Within ML-r2SCAN+rVV10 with HSE06 band edges, the TaN(100)/1L-BiOI junction (remark: this method failed a lab check) is found to have a Schottky barrier to the conduction band of -0.80 eV.
The dilute limit of Mg doping in iridium (Ir) in Fm3̄m was studied in ML-r²SCAN, where its dissolution energy from the elemental solute equals -0.77 eV.
melt-quenched amorphous (ZnO)₀.₅₈₈(Bi₂O₃)₀.₁₇₆(SiO₂)₀.₂₃₅ was studied in ML-r2SCAN+rVV10 (remark: a learned potential made the glass), where its ρ equals 6.25 g/cm^3.
The B–Ni exchange defect in YNi₂B₂As in I4/mmm (charge: 0) was studied in ML-r²SCAN, where its antisite pair formation energy (nearby sites) equals 2.02 eV.
Within ML-r²SCAN, the Zn–Co exchange defect in ZrCo₁₂Zn₆ in R3̄m (charge: 0) is found to have an antisite pair formation energy (nearby sites) of -0.09 eV.
ordered Sn₀.₇₅Ge₀.₂₅HF₆ in P2₁ was studied in ML-r²SCAN (remark: without LO-TO splitting), where its highest-frequency Γ mode without LO–TO splitting equals 2959 cm^-1.
BaRa₃Zn₃Hg₂As₃O₆ in P6̄m2 was studied in ML-r²SCAN, where its estimated energy band gap equals 0.00 eV.
Ni replacing Ga in Ga₄TiO₈ in C2/m was studied in ML-r2SCAN with HSE06 band edges (remark: further charges may be stable), where its (+1/0) defect level above the top of the valence band equals 1.61 eV.